Machine-learning estimates, not calculations

Pbcn Mo2C(101) on P6/mmm YSi2(11-20) / ML-estimated r2SCAN+rVV10 / separation work 3.46 J/m2